Machine-learning estimates, not calculations

compound & space group & system & functional & remark & result \\
\hline
SiGe, ordered as zinc blende (the real alloy is random) & - & F on the Si sublattice adjacent to an interstitial Fe atom & estimated HSE06 & shallow levels aren't counted & 0/-1 thermodynamic level (from VBM) 0.76 eV \\
monoclinic HfO2 & - & K at an interstitial site directly beside a single Mn atom replacing Hf & ML-estimated HSE06 & shallow levels aren't counted & thermodynamic charge transition level (+3/+2) from the valence band 0.29 eV \\
orthorhombic Si2N2O & - & nearest-neighbour pair of substitutional Cl on the N site and Al on the Si sublattice & estimated HSE06 & shallow levels aren't counted & transition level above valence band (-1/-3) 6.37 eV \\
α-quartz SiO2 & P3221 & complex of cadmium on the silicon site and a vacancy on the oxygen site & ML-HSE06 & shallow levels aren't counted & -1/-2 ionization level above the VBM 5.13 eV \\
4H-SiC & P63mc & N on C's site next to interstitial Cu & ML-HSE06 & shallow levels aren't counted & E(+2/0) − E_VBM 1.9 eV \\
β-Ga2O3 & - & As substituting for Ga paired with one Ga atom in an interstitial position at nearest-neighbour distance & ML-predicted HSE06 & shallow levels aren't counted & +5/+3 thermodynamic level (from VBM) 1.52 eV \\
θ-Al2O3 & - & nearest-neighbour pair of substitutional Li on the Al site and substitutional Lu on the Al site & ML-estimated HSE06 & shallow levels aren't counted & transition level for +2/+1 relative to the VBM 0.06 eV \\
wurtzite AlN & - & Sn_Al-Zn_Al pair & ML-predicted HSE06 & shallow levels aren't counted & transition level for +1/0 relative to the VBM 0.41 eV \\
rhombohedral LaAlO3 & - & Sb occupying one Al site with a vacancy on the La sublattice as its nearest neighbour & ML-predicted HSE06 & shallow levels aren't counted & transition level above valence band (+2/+1) 0.27 eV \\
cubic diamond (C) & - & S on C's site next to interstitial F & ML-predicted HSE06 & shallow levels aren't counted & +1/0 level, VBM-referenced 3.38 eV \\
rutile TiO2 & P42/mnm & potassium at a titanium site paired with an extra, interstitial iron atom & ML-estimated HSE06 & shallow levels aren't counted & (+1/0) level measured from the valence band maximum 1.01 eV \\
bixbyite In2O3 & Ia-3 & Fe on In's site next to La on In's site & ML-HSE06 & shallow levels aren't counted & transition level above valence band (+1/0) 0.69 eV \\
wurtzite GaN & - & complex of an extra Cu atom between lattice sites and an extra F atom between lattice sites at nearest-neighbour separation & ML-predicted HSE06 & shallow levels aren't counted & +1/0 thermodynamic level (from VBM) 0.94 eV \\
molybdenite (MoS2) & P63/mmc & one Cr atom in an interstitial position and F on the S sublattice side by side & estimated HSE06 & shallow levels aren't counted & transition level above valence band (0/-1) 1.37 eV \\
hexagonal La2O3 & - & P in place of one O atom paired with a La vacancy & estimated HSE06 & shallow levels aren't counted & location of ε(-2/-3) above the valence band edge 3.44 eV \\
h-BN & - & first-neighbour pair formed by the C-on-N substitution and Mo at a site normally held by B & estimated HSE06 & shallow levels aren't counted & transition level above valence band (+1/0) 2.41 eV \\
monoclinic ZrO2 & - & complex of Ag substituting for Zr and Hf on the Zr site & estimated HSE06 & shallow levels aren't counted & transition level above valence band (+1/0) 0.47 eV \\
diamond cubic Si & Fd-3m & interstitial Mn adjacent to a single O interstitial & ML-estimated HSE06 & shallow levels aren't counted & transition level above valence band (+2/+1) 0.2 eV \\
beta-Si3N4 & - & P_Si substitutional defect directly beside Nb occupying one Si site & ML-HSE06 & shallow levels aren't counted & ε(-2/-3) − E_V 5.2 eV \\
hafnon, HfSiO4 & - & one Mo atom in place of a host Si atom and F substituting for O on neighbouring sites & ML-estimated HSE06 & shallow levels aren't counted & -1/-2 level, VBM-referenced 6.02 eV \\
rock-salt MgO & - & complex of an extra H atom between lattice sites and Te at a site normally held by O at nearest-neighbour separation & surrogate HSE06 & shallow levels aren't counted & ε(+2/+1) − E_V 0.97 eV \\
zinc-blende GaP & F-43m & arsenic substituting for phosphorus paired with molybdenum substituting for gallium & estimated HSE06 & shallow levels aren't counted & ε(+2/+1) − E_V 0.25 eV \\
wurtzite ZnO & P63mc & Al-on-Zn substitution and a single C atom replacing Zn on neighbouring sites & ML-HSE06 & shallow levels aren't counted & transition level for +3/+1 relative to the VBM 1.82 eV \\